Estimated by a model fitted to DFT

Crystal, Method, Remark, W_sep [J/m^2]
Pm-3m SrHg(100) on Pnnm CrB4(101), ML-estimated r2SCAN+rVV10, -, 2.61
Pt(001) on TiSi(110) (FeB structure), ML-estimated r2SCAN+rVV10, "this method has passed no lab check, and failed one on pairs that react", 4.73
tetragonal HfO2(001) on BaZnF4(010), ML-estimated r2SCAN+rVV10, -, 0.94
P6/mmm LaGa2(0001) on Pmmn Cu3Sn(021), ML-estimated r2SCAN+rVV10, -, 2.35
W(110)/Li3PO4(110), ML-estimated r2SCAN+rVV10, this method failed a lab check: a work of adhesion's change between two substrates, 0.6
FeRh(110) on Ti3Ge(110), ML-estimated r2SCAN+rVV10, -, 3.64
RuO2(110) on Y3TaO7(110), ML-estimated r2SCAN+rVV10, this method failed a lab check: work of separation, 1.48
Ta2C(01-11) on InPS4(100), ML-estimated r2SCAN+rVV10, this method failed a lab check: work of separation, 2.43
fcc Co(111) on Cu6Sn5(110), ML-estimated r2SCAN+rVV10, -, 2.69
Nb3Au(110) on DyH2(110), ML-estimated r2SCAN+rVV10, -, 2.55
Cu3NbS4(110) on La2Zr2O7(110), ML-estimated r2SCAN+rVV10, -, 0.66
tetragonal HfO2(100) on Li2ZrF6(10-10), ML-estimated r2SCAN+rVV10, -, 1.04